Output of a DFT surrogate for materials that may not exist.

Formula	Space group	Theory	Result
AuAlSeS	No. 9	ML-r2SCAN meta-GGA	orientation-averaged linear expansion coefficient α(300 K) 8.8 ppm/°C
EuSc2Ti2Hg4Pd4	No. 139	ML-r2SCAN meta-GGA	K_0 93 GPa